Machine-learning estimates, not calculations

GaSb(111)A with an Y5Si3(0001) overlayer
functional: estimated r2SCAN+rVV10
remark: this method failed a lab check: work of separation
separation work: 2.19 J/m2